{"formula": "interface between Zr2Pd and β-Ga2O3(001)", "xc": "ML-r2SCAN", "energy per unit interface area [J m⁻²]": -3.4}
{"formula": "interface between NbB and InP(001)", "xc": "ML-r2SCAN", "energy per unit interface area [J m⁻²]": 1.1}
{"formula": "interface between V2AlC and CdSe(000-1)", "xc": "ML-r2SCAN", "energy per unit interface area [J m⁻²]": 0.0}
{"formula": "interface between TiC and GaP(110)", "xc": "ML-r2SCAN", "energy per unit interface area [J m⁻²]": 0.5}
{"formula": "interface between ErPt2 and diamond(001)", "xc": "ML-r2SCAN", "energy per unit interface area [J m⁻²]": 4.3}
{"formula": "interface between WC and Si(110), with interfacial As", "xc": "ML-r2SCAN", "energy per unit interface area [J m⁻²]": 2.0}
{"formula": "interface between Nb3Ga and InGaAs2(001)", "xc": "ML-r2SCAN", "energy per unit interface area [J m⁻²]": 0.3}
{"formula": "interface between Au2Ga and AlN(000-1)", "xc": "ML-r2SCAN", "energy per unit interface area [J m⁻²]": 1.3}
{"formula": "Hf5Sn3 on AlGaSb2(110)", "xc": "ML-r2SCAN", "energy per unit interface area [J m⁻²]": 0.5}
{"formula": "interface between ZrRuSi and Si(001), with interfacial Cl", "xc": "ML-r2SCAN", "energy per unit interface area [J m⁻²]": 0.9}
{"formula": "interface between RuO2 and AlAs(110)", "xc": "ML-r2SCAN", "energy per unit interface area [J m⁻²]": -4.7}
{"formula": "interface between NiSi2 and GaN(10-10)", "xc": "ML-r2SCAN", "energy per unit interface area [J m⁻²]": 1.3}
{"formula": "interface between LaIr5 and CdSe(10-10)", "xc": "ML-r2SCAN", "energy per unit interface area [J m⁻²]": -0.6}
{"formula": "interface between Au3Cu and AlSb(001)", "xc": "ML-r2SCAN", "energy per unit interface area [J m⁻²]": 0.1}
{"formula": "interface between IrSn2 and InGaAs2(110)", "xc": "ML-r2SCAN", "energy per unit interface area [J m⁻²]": 0.8}
{"formula": "interface between NiSi and GaN(10-10)", "xc": "ML-r2SCAN", "energy per unit interface area [J m⁻²]": 1.4}
{"formula": "interface between VPd2 and Ga2AsP(001)", "xc": "ML-r2SCAN", "energy per unit interface area [J m⁻²]": 0.3}
{"formula": "interface between Sc3RuC4 and AlGaN2(000-1)", "xc": "ML-r2SCAN", "energy per unit interface area [J m⁻²]": 0.1}
{"formula": "Mn3GaC on CdS(000-1)", "xc": "ML-r2SCAN", "energy per unit interface area [J m⁻²]": 1.4}
{"formula": "VNi3 on InP(110)", "xc": "ML-r2SCAN", "energy per unit interface area [J m⁻²]": 0.6}
{"formula": "PdSi on β-Ga2O3(-201)", "xc": "ML-r2SCAN", "energy per unit interface area [J m⁻²]": -0.3}
{"formula": "interface between TiTe and SiGe(001)", "xc": "ML-r2SCAN", "energy per unit interface area [J m⁻²]": 0.6}
{"formula": "interface between NbC and Ga2AsSb(001)", "xc": "ML-r2SCAN", "energy per unit interface area [J m⁻²]": 1.0}
{"formula": "interface between Ti3Cu4 and Cd2SeTe(001)", "xc": "ML-r2SCAN", "energy per unit interface area [J m⁻²]": -0.2}
{"formula": "interface between Ru2P and GaN(000-1)", "xc": "ML-r2SCAN", "energy per unit interface area [J m⁻²]": 1.8}
{"formula": "interface between Er5Ga3 and AlP(001)", "xc": "ML-r2SCAN", "energy per unit interface area [J m⁻²]": -0.6}
{"formula": "interface between PdAs2 and InP(110)", "xc": "ML-r2SCAN", "energy per unit interface area [J m⁻²]": 0.8}
{"formula": "interface between Y3Si5 and CdZnTe2(110)", "xc": "ML-r2SCAN", "energy per unit interface area [J m⁻²]": 0.0}
{"formula": "interface between YB12 and GaAs(001)", "xc": "ML-r2SCAN", "energy per unit interface area [J m⁻²]": 1.6}
{"formula": "interface between Sn and Cd2SeTe(110)", "xc": "ML-r2SCAN", "energy per unit interface area [J m⁻²]": 0.4}
{"formula": "interface between OsO2 and AlGaN2(000-1)", "xc": "ML-r2SCAN", "energy per unit interface area [J m⁻²]": -2.3}
{"formula": "interface between Hf3Rh5 and AlGaN2(000-1)", "xc": "ML-r2SCAN", "energy per unit interface area [J m⁻²]": 1.7}